Task: estimate the ML-r²SCAN result for In1 Pd1 Sn1 Sr1 in P6̄m2, No. 187.
Answer: formation energy -0.67 eV per atom

Q: What does ML-r²SCAN give for As4 O7 S1 in P3c1, No. 158?
A: The estimated E_gap is 3.95 eV.

Q: What does ML-r²SCAN give for Ag1 Al1 Y3 in Cmcm, No. 63?
A: The estimated E_gap is 0.00 eV.

Task: estimate the ML-HSE result for Cl1 Hf3 N3 O1 in R3̄m, No. 166.
Answer: estimated E_gap 2.87 eV

Q: What does ML-HSE give for the (320) surface of Li2MnSiS4 in Pna21 (from the bulk band edges)?
A: The ionization potential is 6.73 eV.

Q: What does ML-HSE give for Fe4 Mn3 O12 Sr1 in C2, No. 5?
A: The ε_inf is 6.30.

Task: estimate the ML-r²SCAN result for an isolated Hf solute atom in Ni.
Answer: solution energy referenced to the solute's elemental chemical potential -1.00 eV

Q: What does ML-r2SCAN with HSE06 band edges give for a platinum-site vacancy in O14 Pt1 Sn2 Sr8 in C2, No. 5 (at the chemical potential limit most favorable to the defect) (remark: further charges may be stable)?
A: The formation energy with the Fermi level at midgap is 2.68 eV.

Task: estimate the ML-r²SCAN result for LaNi₃ on top of InGaAs₂(001).
Answer: interface energy E_int -1.25 J m⁻²

Q: What does ML-r²SCAN give for a single Ni ↔ Ti site swap in Ni4 Ti3 in R3̄, No. 148 (charge: 0)?
A: The energy cost of swapping two nearby atoms is 1.11 eV.

Q: What does ML-r2SCAN+rVV10 give for germanium-antimony-selenium glass (34 at.% Ge, 29 at.% Sb and 37 at.% Se) (remark: a learned potential made the glass)?
A: The Young's modulus of elasticity is 31.4 GPa.

Q: What does ML-HSE give for Ca3 O18 Si4 Sr4 Te1 in P2₁/c, No. 14?
A: The estimated E_gap is 5.48 eV.

Q: What does ML-GGA-PBEsol give for Ca1 Hf6 La2 N2 in P4/mbm, No. 127?
A: The intrinsic resistivity at 300 K is 70 uOhm cm.

Task: estimate the ML-r²SCAN result for a (100)-oriented Hf2 Ta1 V4 surface in Fd3̄m, No. 227.
Answer: E_ad of H using r²SCAN -1.15 eV

Q: What does an ML model of an optimally tuned hybrid with spin-orbit coupling give for Cu2 Se3 Zr1 in C2/m, No. 12?
A: The estimated E_gap is 1.18 eV.

Task: estimate the ML-r2SCAN+rVV10 result for R3̄m NaScO₂(101̄4) grown on P4₂/mnm TiO₂(110) (remark: this method failed a lab check).
Answer: work of separation per unit area 0.91 J m⁻²

Q: What does ML-r2SCAN+rVV10 with HSE06 band edges give for monolayer MoSi2N4 on Pd(110) (remark: this method failed a lab check)?
A: The barrier height Φ_Bn is 0.45 eV.

Task: estimate the ML-r²SCAN result for Bi3 Hf4 N6 Sn3 Ti8 in P4, No. 75.
Answer: plasma energy ħω_p 3.26 eV

Task: estimate the ML-r2SCAN+rVV10 result for R3̄m Sr₃V₂O₈(011̄5) grown on C2/c Ta₂O₅(110) (remark: this method failed a lab check).
Answer: work of separation per unit area 1.43 J m⁻²

Q: What does ML-r2SCAN+rVV10 give for Al2 O2 Te1 in P6₃/mmc, No. 194?
A: The formation energy is -2.24 eV per atom.

Q: What does ML-r²SCAN give for Hg5 Na9 Te5 Tl1 in I4̄, No. 82?
A: The estimated E_gap is 1.22 eV.

Task: estimate the ML-r2SCAN+rVV10 result for amorphous Ta92Al8 oxide (remark: a learned potential made the glass).
Answer: Young's modulus of elasticity 91 GPa

Task: estimate the ML-r2SCAN+rVV10 result for La₂₂.₃Si₂₀.₆O₂₂.₃N₃₄.₉ glass (remark: a learned potential made the glass).
Answer: Young's modulus of elasticity 102 GPa

Task: estimate the ML-r2SCAN+rVV10 result for Cu2 Ge1 Si1 Te4 in I4̄, No. 82 (temperature: 300).
Answer: mean κ_lat at room temperature with no phonon–isotope scattering (r2SCAN phonon BTE) 5.4 W/(m K)